Neural-network predictions for real and hypothetical materials

La4MgAl2SiO12 [R-3], (10-11) surface; ML-r2SCAN meta-GGA; IP: 5.52 eV
(01-11)-oriented KInGe4Se10 surface [P3c1]; ML-r2SCAN meta-GGA; IP: 5.43 eV
(100)-oriented SrCaCo8O14 surface [P222]; ML-r2SCAN meta-GGA; IP: 3.98 eV
NaPa3Se8 [R-3m], (0001) surface; ML-r²SCAN+rVV10; IP: 5.45 eV
(0001)-oriented SrAl2P2O7 surface [R32]; ML-r2SCAN meta-GGA; IP: 4.45 eV
(100)-oriented In(SeH)Se surface [Pna21]; ML-r2SCAN meta-GGA; IP: 6.02 eV
(010)-oriented Tl4PaSe4 surface [C2/m]; ML-r²SCAN+rVV10; IP: 3.45 eV
(10-10)-oriented MoP2S2 surface [P3m1]; ML-r²SCAN+rVV10; IP: 5.23 eV
(010)-oriented SiTeSe surface [Cc]; ML-r²SCAN+rVV10; IP: 5.55 eV
LuCdAsSe [P63mc], (10-10) surface; ML-r²SCAN+rVV10; IP: 5.17 eV
(110)-oriented ZrSnGe2O7 surface [C2]; ML-r2SCAN meta-GGA; IP: 6.16 eV
(110)-oriented BaSrGe2O6 surface [P4mm]; ML-r2SCAN meta-GGA; IP: 6.18 eV